Note: every value here is a machine-learned estimate of the named method's result; none was calculated or measured. Some random noise has been added.

For a system consisting of interstitial N and one Br atom in place of a host S atom on neighbouring sites in bulk 2H-WS2, the surrogate HSE06 pair dissociation energy (energy needed to split the neutral pair into isolated neutral defects) is about 0.4 eV.
For reference, the surrogate HSE06 pair binding strength (energy by which the neutral pair lies below its separate neutral constituents) for Si at a site normally held by O directly beside C at an interstitial site in wurtzite ZnO is 2.5 eV.
The surrogate HSE06 number for the pair binding energy of the first-neighbour pair formed by Fe at a site normally held by Ga and the Ag interstitial in GaSb (remark: all defects neutral) is about 1.4 eV.
Surrogate HSE06 | one O atom in an interstitial position paired with a single Au interstitial at nearest-neighbour distance in Hf0.5Zr0.5O2 in hafnia's polar orthorhombic form, with Hf and Zr in alternate (001) planes | neutral binding energy (referenced to the two isolated neutral defects, positive if pairing is favoured) | about 1.88 eV
The value we adopt for the surrogate HSE06 pair binding strength (energy by which the neutral pair lies below its separate neutral constituents) of TiO2 (I41/amd) containing the Co_Ti substitutional defect and Ag at an interstitial site as nearest neighbours is 3.0 eV.
The neutral-pair binding energy for Cu substituting for In and N on the O sublattice in adjacent positions in the In2O3 lattice, according to surrogate HSE06, is 1.3 eV.
The surrogate HSE06 prediction for the complex binding energy (sum of the two neutral formation energies minus that of the neutral pair) of the nearest-neighbour configuration of an interstitial Ru atom and an extra Ta atom between lattice sites in HfO2 (P21/c) is 0.3 eV.
For a complex of one Te atom in place of a host P atom and B occupying one In site at nearest-neighbour separation in zinc-blende InP, the defect binding energy (pair and separate parts all uncharged, positive means bound) at the surrogate HSE06 level of theory is 0.65 eV.
For the neutral-state binding energy of a defect pair in TiO2 (I41/amd) with an interstitial Al atom next to Bi occupying one O site, surrogate HSE06 yields 0.9 eV.
